- As₃Be₃Nb₂O₂P₃Sr₃ (Pnma, #62): ML-r2SCAN+rVV10 (remark: without LO-TO splitting) maximum zone-center phonon frequency (no LO-TO splitting) 844 cm^-1
- magnesium dinitrate (R-3, #148): ML-DFT-r2SCAN (remark: without LO-TO splitting) maximum zone-center phonon frequency (no LO-TO splitting) 1473 cm^-1
- Cl₈Fe₇O₁₈Sb₁₀ (P-1, #2): ML-r2SCAN+U (remark: without LO-TO splitting) maximum zone-center phonon frequency (no LO-TO splitting) 738 cm^-1
- NaScTe₂ (I4₁/amd, #141): ML-r2SCAN+rVV10 (remark: without LO-TO splitting) maximum zone-center phonon frequency (no LO-TO splitting) 223 cm^-1
- Ca₂Ga₂H₂S₈Si (I-42m, #121): ML-DFT-r2SCAN (remark: without LO-TO splitting) maximum zone-center phonon frequency (no LO-TO splitting) 2318 cm^-1
- F₆InK₃ (P2₁/c, #14): ML-r2SCAN+U (remark: without LO-TO splitting) maximum zone-center phonon frequency (no LO-TO splitting) 482 cm^-1
- Sr2CdO2Cl2 (C2/m): ML-r2SCANh (remark: without LO-TO splitting) maximum zone-center phonon frequency (no LO-TO splitting) 568 cm^-1
- SiAsN3 (P21): ML-DFT-r2SCAN (remark: without LO-TO splitting) maximum zone-center phonon frequency (no LO-TO splitting) 1243 cm^-1